1. film of SrPd$_{5}$(10$\bar{1}$0) on PtCoO$_{2}$(0001): ML-r2SCAN+rVV10 (remark: this method failed a lab check) work per unit area to separate the interface into two free surfaces 4.59 J/m²